Rough figures, taken from calculations and perturbed at random

Q: What does approximate HSE06 give for Ga on Ge's site next to interstitial H in rutile GeO2?
A: The binding energy at E_F = the conduction band's bottom is 0.72 eV.

Q: What does approximate r2SCAN give for the interstitial Ga atom in the +1 charge state in ZnTe (zinc-blende)?
A: The migration enthalpy (in all three dimensions) is 1.66 eV.

Task: estimate the approximate HSE06 result for the nearest-neighbour pair of one Ge atom in place of a host Zr atom and La substituting for Zr in m-ZrO2.
Answer: binding energy in the neutral charge state 1.19 eV

Q: What does approximate HSE06 give for a single O atom replacing N directly beside Ca at a site normally held by Al in 2H-AlN?
A: The association energy for Ca_Al(-1) + O_N(+1) → Ca_Al–O_N(0) is 1.43 eV.

Q: What does approximate HSE06 give for a boron vacancy beside carbon replacing a nitrogen atom in cubic BN (remark: C_N–v_B(+1) can rearrange into a lower defect; C_N–v_B can rearrange into a lower defect)?
A: The binding energy (positive if they attract) (C_N(+1) + v_B(0) → C_N–v_B(+1)) is 1.72 eV.

Task: estimate the approximate r2SCAN result for Co_i^0 in diamond (unpaired electrons: 1).
Answer: migration energy (in all three dimensions) 0.05 eV

Task: estimate the approximate HSE06 result for B occupying one Mg site directly beside a single Sc atom replacing Mg in rock-salt MgO (remark: B_Mg–Sc_Mg(-2) has rearranged away from the named sites; some electrons of B_Mg(-2) may be the host's own).
Answer: energy lowering upon pairing, B_Mg(-2) + Sc_Mg(0) → B_Mg–Sc_Mg(-2) 1.63 eV

Task: estimate the approximate HSE06 result for a N_O substitution paired with a Ti atom occupying a Hf site in polar orthorhombic HfO2 (remark: the host may rearrange around N_O–Ti_Hf(+5)).
Answer: (+5/+3) level measured from the valence band maximum 0.96 eV